This document contains no calculations or measurements, only machine-learned estimates of what each named method would give. Some random noise has been added.

The binding energy (separated minus paired, all defects neutral) that ML-predicted HSE06 assigns to C at an interstitial site in the first coordination shell of one Sc atom in place of a host Si atom in SiGe is 1.21 eV.
For the defect-defect binding energy for interstitial Mo in the first coordination shell of the O interstitial in cubic BN (remark: all defects neutral), the ML-predicted HSE06 value is 4.2 eV.
The binding energy (energy released when two neutral defects form a neutral pair) for one Mo atom adsorbed on the sheet and the Fe adatom on neighbouring sites in monolayer MoSe2, according to ML-predicted HSE06, is 2.07 eV.
Checked the ML-predicted HSE06 pairwise binding energy for a complex of a single Ga vacancy and the Ca-on-Ga substitution at nearest-neighbour separation in zinc-blende GaSb (remark: all defects neutral) and got about 1.20 eV.
For the association energy (energy released on pairing, with all species neutral) for Ag occupying one Si site directly beside Ta at a site normally held by Si in SiGe, ordered as zinc blende (the real alloy is random), the ML-predicted HSE06 value is about 0.9 eV.
For interstitial Ta at the interface that Si(111) forms with Ni5Ga3 (relaxed from COD 1523251) (remark: an idealized interface), the best-site segregation energy expected from ML-predicted r2SCAN is -2.77 eV.
Using ML-predicted HSE06, we find that the pair stabilization energy (energy saved by combining two neutral defects into a neutral complex) for As at a site normally held by Mo and As at a site normally held by Se in adjacent positions in the monolayer MoSe2 lattice is 0.5 eV.
